Surrogate-model predictions

[surrogate r²SCAN+rVV10] film of α-W(111) on rhombohedral nickel chloride (0001) (remark: this method failed a lab check: work of separation): work of separation = 0.54 J/m²
[surrogate r²SCAN+rVV10] film of body-centered cubic potassium(100) on titanium disilicide (010) [Cmcm]: work of separation = 1.02 J/m²
[surrogate r²SCAN+rVV10] niobium(110) in contact with N-terminated ditantalum nitride (0001) (remark: this method has passed no lab check, and failed one on pairs that react): work of separation = 4.76 J/m²
[surrogate r²SCAN+rVV10] P63/mmc Tl(10-11) on Fm-3m Ca(111): work of separation = 1.37 J/m²